ML-r2SCAN+rVV10 predicts that triclinic C₁₄H₁₄Mn₂N₂O₁₆P₂ (P-1, triclinic) has a conduction-band effective mass of 6.1 mₑ.